Estimated by a model fitted to DFT

Within ML-estimated r2SCAN+rVV10, stannite Ag$_{2}$ZnSnS$_{4}$ (110) covered by tetragonal ZrAl$_{3}$ (001) (remark: this method failed a lab check: work of separation) is found to have a work of separation of 1.41 J/m².